Estimates from a network trained on simulations (not calculations).

According to ML-r2SCAN with HSE06 band edges, Sr at the Ba position (Sr_Ba) in BaAl₂O(BO₃)₂ (#155) (remark: further charges may be stable) has an E(+/0) - E_VBM of 0.88 eV.
At the ML-r2SCAN with HSE06 band edges level, interstitial S in Cd4Co3Hg2S9 (Pmn21) (remark: further charges may be stable) shows an E(+/0) - E_VBM of 0.54 eV.
At the ML-r2SCAN with HSE06 band edges level, a Pd-on-Ba antisite (Pd_Ba) in Ba₄PdTi₂O₁₀ (#64) (remark: further charges may be stable) shows an E(+/0) - E_VBM of 1.01 eV.
According to ML-r2SCAN with HSE06 band edges, Cl at the O position (Cl_O) in Ca₂PuMoO₇ (#55) (remark: further charges may be stable) has an E(+/0) - E_VBM of 1.94 eV.